According to ML-r²SCAN+rVV10 with HSE06 band edges, P63/mmc Lu(0001) on C2/m GaTe(20-1) (remark: this method failed a lab check) has an electron injection barrier of 1.12 eV.
According to ML-HSE, a Nb-on-Zr substitution (Nb_Zr) in barium zirconium oxide Ba₂Zr₇O₁₆ [R3̄, rhombohedral] (remark: further charges may be stable) has a (0/-1) level relative to the valence band maximum of 4.70 eV.
At the ML-RPBE level, the (10-1) surface of Ti3TaRh [C2/m] shows a hydrogen adsorption energy calculated with the RPBE functional of -0.87 eV.
At the ML-HSE level, Lu2CdO4 [Fd-3m] shows an electronic dielectric constant of 3.75.